According to ML-HSE06 with spin-orbit coupling where it matters, averaged at 300 K, over all directions, ordered Ga0.75In0.25P0.5As0.5 (P-4m2, #115) (carriers: holes) has an average effective mass of holes with the HSE06 hybrid functional of 0.39 m₀. At the ML-r²SCAN level, KNa3TcO5 (C2/m) shows a hole effective mass m_p* of 19.6 m₀.